# Machine-learning estimates for materials that may not exist

When Rb2PtH6 in Fm-3m is calculated with ML-r²SCAN, the reflectance below the gap is 0.059.

We ran ML-HSE on Ge on N's site in BaSi2O2N2 in Pbcn (remark: further charges may be stable) and found that its transition level below conduction band (+1/0) is 2.3 eV.

We ran ML-r2SCAN+U shifted to the HSE06 gap on monoclinic SiVAs2O7 in C2 and found that its birefringence at 589 nm is 0.08.

When monoclinic La2Mg8CoB6O22 in Cm is calculated with ML-r2SCAN+U shifted to the HSE06 gap, the estimated onset above band gap is 0.09 eV.

We ran ML-r2SCAN+U shifted to the HSE06 gap on ScNbF7 in Cmcm and found that its onset of direct absorption at 10 per μm is 5.8 eV.

When tetragonal Rh6LiAu in P4/mmm is calculated with ML-r²SCAN, the transverse sound speed is 2.7 km/s.

When monoclinic K4CuAgSb2 in C2/m is calculated with ML-r2SCAN+rVV10, the distance to the next conduction band is 0.4 eV.

When monoclinic K4Ba4CoPt in Cm is calculated with ML-r²SCAN, the interband ε2 (5 eV) is 1.4.

When tetragonal Sc2NiC5B2 in P4/mbm is calculated with ML-r²SCAN, the spin polarisation of current is 7 %.

We ran ML-r2SCAN+rVV10 on the interface between Pt3Sn (111) and ZnTiO3 (10−14) and found that its spacing is 1.8 Å.

We ran ML-r2SCAN+rVV10 on the tetragonal Zr3Te (110)/rhombohedral KLaO2 (10-14) interface, coincidence cell 2 and found that its shortest distance across is 2.1 Å.

When Hf3Zr3Ti2O16 in P1 is calculated with ML-r2SCAN shifted to the HSE06 gap, the estimated onset above band gap is 0.11 eV.

When monoclinic FeCr2Se4 in C2/m (calculated at 300 K) is calculated with ML-r2SCAN+rVV10, the tunnelling percent of conductivity is 5.

We ran ML-r²SCAN on Ga3PdAu2In3 in P-62m and found that its states at the Fermi level is 0.32 per eV per atom.

We ran ML-r²SCAN on trigonal Al4Cu3Ag in P3 and found that its vibrational free energy (50 K) is 36 meV/atom.

We ran ML-r²SCAN on Y27NiB53 in P-6m2 and found that its interband ε2 (1 eV) is 19.

We ran ML-r2SCAN with HSE06 band edges on a vacancy on the palladium sublattice (V_{Pd}) in orthorhombic PdGa2S4 in Cccm (growth conditions most conducive to defect formation) (remark: further charges may be stable) and found that its formation energy with Fermi level at valence band top (charge +2) is 1.6 eV.

We ran ML-r2SCAN+rVV10 on cubic Y12Ni6Bi in Im-3 and found that its cohesive energy is 4.8 eV/atom.

When orthorhombic ZnIn2GaTi2 in Ibam is calculated with ML-r²SCAN, the plasmonic quality −ε1/ε2 at 633 nm is 0.0.

We ran ML-r²SCAN on rhombohedral Li4CeY3Se8 in R-3m and found that its estimated least direct gap is 0.7 eV.

When monoclinic Ag2HgGeTe2Se2 in C2 is calculated with ML-r2SCAN+rVV10, the electron density of states mass is 0.07 m_e.

When monoclinic Ca6PN2Br3 in C2/m is calculated with ML-r²SCAN, the volume is 23 Å³/atom.

When orthorhombic TaCuP in Pnma is calculated with ML-r²SCAN, the elastic constant (C12) is 161 GPa.

When monoclinic Ge14H12CdN4OS2 in C2/c is calculated with ML-r2SCAN+rVV10 shifted to the HSE06 gap, the Abbe number is 8.